| Compound | Symmetry | System | Functional | Remark | Result |
|---|---|---|---|---|---|
| Cu2PS3 | Imm2 | - | ML-r²SCAN | - | shear modulus 34 GPa |
| ZnAlOTe | P4/nmm | neutral Zn vacancy, Zn-rich | ML-r²SCAN | - | formation energy E_f -0.3 eV |
| PbBiO2(IO3) | Aem2 | - | ML-r²SCAN | - | hole effective mass m_h* 2.5 m_e |
| amorphous tin-arsenic-antimony-sulfur (8 at.% Sn, 52 at.% As, 9 at.% Sb and 31 at.% S) | - | - | ML-r2SCAN with HSE06's shift | a learned potential made the glass; this method failed a lab check | estimated Tauc band gap 0.8 eV |
| triclinic Ta3V11C12 | P-1, no. 2 | - | ML-r²SCAN | - | bulk modulus B 266 GPa |
| rhombohedral Mo4Ge3Ga | R3, no. 146 | - | ML-r²SCAN | - | ρ(300 K) 90 μΩ·cm |
| (100)-oriented monoclinic Y2Sc2SnSiO surface | C2/m, no. 12 | - | ML-RPBE | - | RPBE ΔE_ads(*N) -1.1 eV |
| In5Zr8N11 | R-3m | - | ML-r²SCAN | - | estimated band-gap energy 0.0 eV |
| (010)-oriented orthorhombic MnPd6Ga5 surface | Cmmm, no. 65 | - | an ML model of the study of adsorption in HSE06+D4 (starting from r2SCAN's structures) | - | HSE06-D4 adsorption energy of HCOO -1.4 eV |
| tetragonal Sr2MnZrO6 | I4/m, no. 87 | temp. 300 K | ML-r2SCAN+U | - | κ_lat without phonon-isotope scattering 4 W/m-K |
| monolayer ZrS3 on VS2 | - | - | ML-r2SCAN+rVV10 | - | work per unit area to rigidly separate the interface 0.3 J m⁻² |
| triclinic Sc2Zn5Pd8Au6 | P-1, no. 2 | - | ML-r²SCAN | - | ρ(300 K) 16 μΩ·cm |
| Na5Cu3Zr4O12 | C2/m | - | ML-r2SCANh | - | electronic dielectric constant 3.7 |
| InAlSb (In content 25%)/In0.125Al0.0625Ga0.8125Sb heterojunction (substrate: GaSb(001)) | - | - | ML-HSE06+SOC | this method failed a lab check | hole barrier from In0.25Al0.75Sb into In0.125Al0.0625Ga0.8125Sb -0.3 eV |
| monoclinic NaCrTiS4 | Cm, no. 8 | - | ML-r²SCAN | - | electronic dielectric constant 9 |
| 4H-SiC covered by P0.7Al0.3O2.2 | - | - | ML-r2SCAN with hybrid band edges | a learned potential made the glass; this method failed a lab check | electron barrier from 4H-SiC into P0.7Al0.3O2.2 3.8 eV |